| compound | space group | system | method | remark | result |
|---|---|---|---|---|---|
| amorphous Sb12Sc6Te71Se11 | - | - | ML-r²SCAN+D3 | a learned potential made the glass | predicted bandgap energy with band tails omitted 0.95 eV |
| Si-Al-O-N glass (cation ratio Si:Al = 82:18, N/(N+O) = 0.95) | - | - | ML-r²SCAN+rVV10 | a learned potential made the glass | Young modulus 250 GPa |
| Al0.375Ga0.625As/In0.3125Ga0.6875P on GaAs0.357Sb0.643(001) | - | - | ML-HSE06 + spin-orbit coupling | this method failed a lab check | conduction band discontinuity ΔE_c (positive if higher in In0.3125Ga0.6875P) -0.02 eV |
| monoclinic AgSO3F | P2_1, no. 4 | point defect Cl_O, in the growth that favours it most | ML-r²SCAN with HSE06 band edges | further charges may be stable | energy of defect formation with the Fermi level at the gap centre 1.55 eV |
| orthorhombic CsNaZrO3 (110) surface | Cmcm, no. 63 | - | ML-r2SCAN | - | valence band maximum below the vacuum level 3.59 eV |
| orthorhombic CdPa2O6 (114) surface | Immm, no. 71 | from the bulk band edges | ML-HSE06 | - | valence band maximum below the vacuum level 7.42 eV |
| molybdenum sesquisulfide contact to gallium nitride (10-10) | - | - | ML-r²SCAN with HSE06 band edges | this method failed a lab check | electron Schottky barrier 1.31 eV |
| Mn2Sn5Pd5Pt3 | Cm | - | ML-r2SCAN | - | predicted bandgap 0.00 eV |
| P21/m V2O5(001) on P42/mbc PdSe(110) | - | - | ML-r²SCAN+rVV10 | this method failed a lab check | work of separation (WoS) 0.33 J/m^2 |
| MoSSe monolayer (S side down) supported on molybdenum disilicide (110) | - | - | ML-r²SCAN+rVV10 | - | W_ad (unrelaxed) 1.01 J/m^2 |
| monoclinic ZnWO4 | P2/c, no. 13 | point defect Cl_O | ML-r²SCAN with HSE06 band edges | further charges may be stable | donor level (0/1+) above E_v 3.63 eV |
| rhombohedral Ti2Co3Ni (10-14) surface | R3m, no. 160 | - | ML-r2SCAN | - | WF 4.09 eV |
| ErGa3 contact to aluminum phosphide (110) | - | - | ML-r2SCAN | - | interface energy 0.49 J/m^2 |
| As–P–Se glass (51 at.% As, 8 at.% P and 41 at.% Se) | - | - | ML-r²SCAN+rVV10 | a learned potential made the glass | energy of formation ΔE_f 0.03 eV atom⁻¹ |
| bilayer HfAs3 | - | - | ML-r²SCAN+rVV10 | this method failed a lab check | reversible work of separation per unit interface area 0.414 J/m^2 |
| orthorhombic ZrSc5Zn6 | Immm, no. 71 | - | ML-r2SCAN | - | modulus of rigidity (G) 47.1 GPa |
| cubic Ta2NbW (110) surface | Fm-3m, no. 225 | - | ML-r2SCAN | - | WF 4.74 eV |
| amorphous Fe81B11Si8 | - | - | ML-r2SCAN | a learned potential made the glass | gravimetric density 7.22 g/cc |
| CsPd4As2 | R-3m | - | ML-r2SCAN | - | predicted bandgap 0.00 eV |
| SrPtCu | Imma | (010) surface | ML-r2SCAN | - | surface energy γ 0.92 J/m^2 |
| Sc4Nb4Ga7Rh | C2/m | (20-1) surface | ML-RPBE | - | ΔE_ads(CO) at the RPBE level -1.95 eV |
| cerium (001) in contact with carbon (111) (diamond type) | - | - | ML-r²SCAN+rVV10 | this method failed a lab check | interfacial cleavage energy 2.38 J/m^2 |
| tetragonal Zn4BeS5 | I-4, no. 82 | point defect Ga_Be, in the growth that favours it most | ML-r²SCAN with HSE06 band edges | further charges may be stable | energy of defect formation with the Fermi level at the gap centre -0.04 eV |
| Ag–Ge glass (6 at.% Ag and 94 at.% Ge) | - | - | ML-r²SCAN+rVV10 | a learned potential made the glass | Young modulus 75 GPa |
| Cu2HfTe3 | C2/m | F on Te's site | ML-HSE06 | further charges may be stable | donor level (0/1+) above E_v 0.51 eV |
| orthorhombic CuCoAs | Pnma, no. 62 | - | ML-r2SCAN | - | formation energy -0.01 eV atom⁻¹ |
| Fm-3m Cu(100) on Pmn21 Cu2ZnSiS4(110) | - | - | ML-r²SCAN+rVV10 with HSE06 band edges | this method failed a lab check | electron Schottky barrier 1.50 eV |
| cubic ZnTe | - | point defect As_Te, in the growth that favours it most | ML-r²SCAN with HSE06 band edges | further charges may be stable | energy of defect formation with the Fermi level at the gap centre -0.11 eV |
| NdB3O6 | C2/c | (110) surface | ML-r2SCAN | 4f levels left out | valence band maximum below the vacuum level 6.96 eV |
| PoS2 | Pa-3 | - | ML-r2SCAN | - | predicted bandgap 0.87 eV |
| interface of Zn0.6875Cd0.3125Se with magnesium sulfide on a (001) InP substrate | - | - | ML-HSE06 + spin-orbit coupling | this method failed a lab check | valence band discontinuity ΔE_v (positive if higher in Zn0.6875Cd0.3125Se) 1.46 eV |
| tetragonal TaIrGe (111) surface | P4/nmm, no. 129 | - | an ML model of the study of adsorption in HSE06 (starting from r²SCAN's structures) | - | E_ads of H2O (HSE06) -0.88 eV |